Estimates from a network trained on simulations (not first-principles results):

ML-r2SCAN run on Au9 La1 Pd3 [C2/m, #12] finished: imaginary dielectric function ε_2 (interband only) at 0.75 eV = 46.6
ML-r2SCAN run on Ca3 La1 Pt2 Zn2 [Pmm2, #25] finished: imaginary dielectric function ε_2 (interband only) at 0.75 eV = 49.3
ML-r2SCAN run on In1 Pt6 W1 [P4/mmm, #123] finished: imaginary dielectric function ε_2 (interband only) at 0.75 eV = 38.3
ML-r2SCAN run on C8 Ca1 Pt4 [I4/mmm, #139] finished: imaginary dielectric function ε_2 (interband only) at 0.75 eV = 15.0
ML-r2SCAN run on Ge1 Tl2 Zn1 [Cmcm, #63] finished: imaginary dielectric function ε_2 (interband only) at 0.75 eV = 43.3
ML-r2SCAN run on In1 Rh4 Sn1 [F-43m, #216] finished: imaginary dielectric function ε_2 (interband only) at 0.75 eV = 58
ML-r2SCAN run on Co1 Cu1 Ir1 Mg1 [F-43m, #216] finished: imaginary dielectric function ε_2 (interband only) at 0.75 eV = 42.2
ML-r2SCAN run on Fe5IrS8 [F-43m] finished: imaginary dielectric function ε_2 (interband only) at 0.75 eV = 23.4
ML-r2SCAN run on Hf3Pd2Zn [Cmmm] finished: imaginary dielectric function ε_2 (interband only) at 0.75 eV = 48.4
ML-r2SCAN run on Al3 In1 Ir10 P4 Zn2 [P31m, #157] finished: imaginary dielectric function ε_2 (interband only) at 0.75 eV = 28.7
ML-r2SCAN run on BaAg5Ga2 [Immm] finished: imaginary dielectric function ε_2 (interband only) at 0.75 eV = 48.9
ML-r2SCAN run on Pa4CoGa [P4/mmm] finished: imaginary dielectric function ε_2 (interband only) at 0.75 eV = 72